Surrogate-model predictions for real and hypothetical materials (not calculations)

RhRu on amorphous SiO2 / ML-r2SCAN (remark: a learned potential made the glass) / rigid work of separation 0.7 J m⁻²